ML-DFT (r2SCAN) predicts that RbAgZr2F11 in P-1 (remark: without LO-TO splitting) has a maximum zone-center phonon frequency (no LO-TO splitting) of 615 cm-1.

ML-HSE06 on a learned potential's paths gives O vacancy migration in HfO2 (hafnia) in Pbca (ion charge: -2, path: the easiest) a migration energy ΔE_m of 0.67 eV.

ML-DFT (r2SCAN) predicts that LaY4Ag in P4/mmm has a bulk modulus K of 41.2 GPa.

ML-DFT (r2SCAN) gives the (10-10) surface of Li3TlFe3Cu3Si2 in P-6 a WF of 3.43 eV.

ML-r²SCAN+rVV10 gives a two-layer PdCl2 slab (remark: this method failed a lab check) a work of separation of 0.258 J m-2.

ML-HSE06 + SOC gives the InAs0.3125Sb0.6875/In0.25Ga0.75Sb heterojunction grown on GaAs(001) (remark: this method failed a lab check) a barrier height for holes going from the first layer to the second layer of -0.05 eV.

ML-DFT (r2SCAN) gives Y3ScC2S2 in I-4m2 a plasma energy of 0.59 eV.

ML-HSEsol predicts that Ca2F5 in C2/m has an estimated VBM–CBM gap of 4.65 eV.

ML-hybrid DFT (HSE06) gives As-site C in As2O5 (arsenic(V) oxide) in P41212 (remark: further charges may be stable) a (0/-1) thermodynamic transition level above the valence band edge of 1.33 eV.

ML-hybrid DFT (HSE06) gives CsCdInBr4 in P21/m an estimated VBM–CBM gap of 3.71 eV.

ML-DFT (r2SCAN) predicts that amorphous Ta67Ni33 (remark: a learned potential made the glass; the modulus is about 15% above a fully relaxed glass's) has a modulus of elasticity in tension of 145 GPa.

ML-DFT (r2SCAN) gives Ba5Sm4Lu6Si15O50 in P21/m a m_h of 14.3 m0.

ML-DFT (r2SCAN) gives a neutral N vacancy defect in La4ScN5 in R-3m (N-rich chemical potentials) an E_f of 1.68 eV.

ML-r²SCAN, quasi-harmonic to first order gives ScMg4Pd5 in P4/mmm an average linear CTE at room temperature (r2SCAN) of 15.2 ×10⁻⁶ K⁻¹.

ML-DFT (r2SCAN) predicts that a neutral O vacancy defect in Sr2CaCl6O6 in R-3 (O-rich chemical potentials) has an E_f of 0.71 eV.

ML-DFT (r2SCAN) gives a (011)-oriented surface of MgCuAg14Bi3Rh21 in Amm2 a nitrogen adsorption energy calculated with the r²SCAN functional of -0.12 eV.

ML-DFT (r2SCAN) gives a (112)-oriented surface of Ca2SnGeN4 in I-4 (from the bulk band edges) an IP of 4.73 eV.

ML-r²SCAN+rVV10 gives NaBaYTe3 in Cmcm an effective mass of electrons of 0.49 m0.

ML-PBEsol + SOC gives MgMnNi2 in Imm2 a ρ(300 K) of 8.7 μΩ cm.

ML-r²SCANh predicts that Ba2ZrTe4 in P21/m has an ε(0) of 12.1.

ML-r²SCAN+U gives Ba4Fe2O7 in P2/m a shear modulus μ of 36.4 GPa.

ML-r²SCAN+rVV10 gives amorphous (SiO2)0.551(La2O3)0.254(Y2O3)0.196 (remark: a learned potential made the glass) a modulus of elasticity in tension of 86 GPa.

ML-r²SCAN+rVV10 gives amorphous (HfO2)0.93(TiO2)0.07 (remark: a learned potential made the glass) a ρ of 9.18 g/cm³.

ML-r²SCAN+U gives NaFeF4 in P21/c a m_h of 11.1 m0.

ML-DFT (r2SCAN) gives SrCaMgMnNi4O12 in P21/c a bulk modulus K of 153 GPa.

ML-DFT (r2SCAN) gives Na2Ca4UGe4O16 in P-1 a heat of formation of -2.63 eV atom⁻¹.

ML-DFT (r2SCAN) predicts that the (001) surface of NaScSnO4 in P4122 has an IP of 5.67 eV.

ML-DFT (r2SCAN) predicts that Ta9Se8 in P1 has an estimated VBM–CBM gap of 0.00 eV.

ML-hybrid DFT (HSE06) gives HfPb2F8 in C2/m a high-frequency dielectric constant of 2.73.

ML-DFT (r2SCAN) gives a-ZrO2 with a Pt3Cu overlayer, with 4.5 O/nm² at the interface (remark: a learned potential made the glass) an unrelaxed W_sep of 2.27 J m-2.

ML-r²SCAN with HSE06's shift gives amorphous (HfO2)0.693(Ta2O5)0.136(TiO2)0.17 (remark: a learned potential made the glass; this method failed a lab check) an estimated optical band gap E_g from the Tauc plot of 4.43 eV.

ML-DFT (r2SCAN) predicts that amorphous SiO2/HfO2 with a mixed-oxide dipole layer (50% Li, 50% Mg) (remark: a learned potential made the glass; this method failed a lab check; the HfO2 is largely crystalline) has a gate threshold voltage shift of -0.658 V.